Approximate values from a learned model:

Calculations on Ti2S (Pnnm) with ML-r2SCAN yield a Drude plasma frequency of 2.24 eV.